Machine-learning estimates, not calculations

| Formula | Method | Remark | Result |
|---|---|---|---|
| Im-3m Ta(110)/R-3m RbNdO₂(0001) | ML-estimated r2SCAN+rVV10 | this method failed a lab check: work of separation | work of separation (WoS) 0.42 J/m2 |
| P6/mmm TaB₂(10-11)/Fd-3m LiZn(100) | ML-estimated r2SCAN+rVV10 | - | work of separation (WoS) 2.1 J/m2 |
| Bi(0001) on V-terminated V₃Si(001) (A15 structure) | ML-estimated r2SCAN+rVV10 | this method has passed no lab check, and failed one on pairs that react | interfacial cleavage energy 1.78 J/m2 |
| Pm-3m TiTc(111)/C2/m Sc₂Si₂O₇(110) | ML-estimated r2SCAN+rVV10 | this method failed a lab check: work of separation | work of separation (WoS) 1.59 J/m2 |
| I4₁/amd Zr₉S₂(001)/Pnma CaSc₂O₄(001) | ML-estimated r2SCAN+rVV10 | this method failed a lab check: work of separation | work of separation (WoS) 1.61 J/m2 |
| P4/mmm MnGa(001)/Pm-3m TbMg(110) | ML-estimated r2SCAN+rVV10 | - | work of separation (WoS) 2.57 J/m2 |
| P63/mcm Sc5Si3(10-10) on R-3m RbYS2(10-14) | ML-estimated r2SCAN+rVV10 | this method failed a lab check: work of separation | work of separation (WoS) 1.01 J/m2 |
| P6/mmm YSi₂(10-11)/Fm-3m VH₂(110) | ML-estimated r2SCAN+rVV10 | - | work of separation (WoS) 1.89 J/m2 |
| I4/mcm W₅Si₃(110)/Pnma Sn₂S₃(001) | ML-estimated r2SCAN+rVV10 | this method failed a lab check: work of separation | work of separation (WoS) 2.29 J/m2 |
| I4/mcm Ta5Si3(211) on P4/nmm LaOF(101) | ML-estimated r2SCAN+rVV10 | this method failed a lab check: work of separation | work of separation (WoS) 1.5 J/m2 |
| Im-3m Cs(110)/P6₃/mmc Mg(10-10) | ML-estimated r2SCAN+rVV10 | - | work of separation (WoS) 0.55 J/m2 |
| Ce(001) on HfSi2(111) (C49 structure) | ML-estimated r2SCAN+rVV10 | this method has passed no lab check, and failed one on pairs that react | interfacial cleavage energy 3.02 J/m2 |
| P42/nmc Nb4O5(100) on I41/amd YSi2(001) | ML-estimated r2SCAN+rVV10 | - | work of separation (WoS) 2.79 J/m2 |
| P-62m CaP(10-10) on Fm-3m Rb2S(110) | ML-estimated r2SCAN+rVV10 | - | work of separation (WoS) 1.06 J/m2 |
| P63/mmc Ti3AlC2(0001) on I-42d CuGaTe2(103) | ML-estimated r2SCAN+rVV10 | this method failed a lab check: work of separation | work of separation (WoS) 2.89 J/m2 |
| Pm-3m BaNbO₃(100)/Fm-3m SrSe(100) | ML-estimated r2SCAN+rVV10 | this method failed a lab check: work of separation | work of separation (WoS) 0.76 J/m2 |